Machine-learning estimates for real and hypothetical materials.

Within ML-r2SCAN meta-GGA, PtSr on amorphous Al2O3 with 2 O/nm² between them (remark: a learned potential made the glass) is found to have a rigid work of separation of 2.2 J/m2.

Mn16Ni47N (I4/mmm) was studied in ML-r2SCAN meta-GGA, where its enthalpy of formation equals -0.2 eV per atom.

ScNaSnS3 (P21/m) was studied in ML-HSE06 hybrid DFT, where its predicted energy band gap equals 1.8 eV.

TaAl7In2GeN12 (P41) was studied in ML-r2SCAN meta-GGA, where its bulk modulus B equals 197 GPa.

melt-quenched amorphous In-S-Se (38 at.% S and 8 at.% Se, balance In) was studied in ML-r2SCAN+rVV10 (remark: a learned potential made the glass), where its formation energy relative to the pure elements equals -0.5 eV per atom.

A Li-for-Sr substitution (LiSr) in SrY2S4 (Pnma) (under the most favorable growth conditions for the defect) was studied in ML-r2SCAN with HSE06 band edges (remark: further charges may be stable), where its defect formation energy with EF halfway between the VBM and CBM equals 0.5 eV.

Within ML-r2SCAN meta-GGA, GaBP2 (P-4m2) is found to have an average linear thermal expansion coefficient at room temperature of 5 ppm/°C.

SnTeS (P21/c) (absolute temperature 300 K) was studied in ML-r2SCAN+rVV10, where its κL (isotopically pure) equals 0.9 W/m·K.

Within ML-r2SCAN+U, Ni2SnW3O12 (Cmc21) is found to have a shear modulus G of 63 GPa.

Within ML-r2SCAN meta-GGA, the (20-1) surface plane of AcRuGe3 (C2/m) is found to have a work function of 3.3 eV.

The (100) surface plane of GdHfTaO6 (P21/c) was studied in ML-r2SCAN meta-GGA, where its VBM depth below vacuum equals 6.6 eV.

melt-quenched amorphous lead bismuth oxide (Bi/(Pb+Bi) = 0.37) was studied in ML-r2SCAN+rVV10 (remark: a learned potential made the glass), where its mass density (ρ) equals 8.2 g cm⁻³.

the HgxZn1−xTe (x = 0.125)/In0.9375Al0.0625As0.6875Sb0.3125 heterojunction on a (001) Al0.8125Ga0.1875Sb substrate was studied in ML-HSE06+SOC (remark: this method failed a lab check), where its valence band offset (Hg0.125Zn0.875Te relative to In0.9375Al0.0625As0.6875Sb0.3125) equals -0.3 eV.

Within ML-r2SCAN with HSE06 band edges, a LaB6 contact on c-BN(110) (remark: this method failed a lab check) is found to have a φBn of 2.0 eV.

Within ML-r2SCAN meta-GGA, the amorphous SiO2/HfO2 interface modified by an oxide layer of 75 at.% Th and 25 at.% B on a cation basis (remark: a learned potential made the glass; this method failed a lab check; the HfO2 is largely crystalline) is found to have a Vt shift of -0.38 V.

A Se vacancy (VSe) in Ca3SiSe (Imma) was studied in ML-DD-RSH-CAM (remark: further charges may be stable), where its (0/+) thermodynamic transition level above the valence band edge equals 0.6 eV.

Within ML-GW (G0W0@HSE06), NaLa3TaPO10 (Pnna) is found to have a predicted energy band gap of 6.7 eV.

Within ML-RPBE, the (100) surface plane of Ca4Co2In3Ga2 (P2/m) is found to have a hydrogen adsorption energy calculated with the RPBE functional of -0.4 eV.

Within ML-r2SCAN+rVV10, Li2Bi2Te3S (C2) is found to have an electron band mass of 0.24 m_0.

Mg2Sc3ZrON5 (Pm) was studied in ML-r2SCAN meta-GGA, where its enthalpy of formation equals -2.1 eV per atom.

Within ML-r2SCAN with HSE06's shift, melt-quenched amorphous Ge-Zr-O (cation ratio Ge:Zr = 61:39) (remark: a learned potential made the glass; this method failed a lab check) is found to have a predicted Tauc optical gap of 5.1 eV.

Within ML-HSEsol, Mg7Si8GeW8O48 (P312) is found to have an enthalpy of formation of -2.5 eV per atom.

The (121) surface plane of Ti3V4B4 (Imm2) was studied in ML-r2SCAN meta-GGA, where its work function equals 4.1 eV.

A dilute Ag impurity in cobalt (Pm-3n) was studied in ML-r2SCAN meta-GGA, where its solution energy relative to the elemental solute equals 1.5 eV.

Within ML-r2SCAN+rVV10, melt-quenched amorphous S-Ge-W-Se (25 at.% Ge, 15 at.% W and 15 at.% Se, balance S) (remark: a learned potential made the glass) is found to have a formation energy relative to the pure elements of -0.3 eV per atom.

LaScZn2Ga2 (P-3m1) was studied in ML-r2SCAN meta-GGA, where its predicted energy band gap equals 0.0 eV.

Within ML-r2SCAN+rVV10, CaGaBi3 (P21/m) is found to have an enthalpy of formation of -0.3 eV per atom.

The (30-31) surface plane of Na3RhAu2Sr3 (P-62m) was studied in ML-r2SCAN meta-GGA, where its E_surf equals 0.5 J/m2.

melt-quenched amorphous germanium strontium oxide (Sr/(Ge+Sr) = 0.29) was studied in an ML model of a learned potential, where its mass density (ρ) equals 3.8 g cm⁻³.

Within ML-r2SCAN, quasi-harmonic to first order, Sr2Ca2As2O (I4/mmm) is found to have a mean linear thermal expansion coefficient at room temperature from r2SCAN of 14 ppm/°C.

Mn3FeCo5GeB3 (P4/nmm) was studied in ML-r2SCAN meta-GGA, where its enthalpy of formation equals -0.3 eV per atom.

A neutral Sr vacancy (VSr) in CsSrPO4 (P21/m) (Sr-rich) was studied in ML-r2SCAN meta-GGA, where its defect formation energy equals 10.6 eV.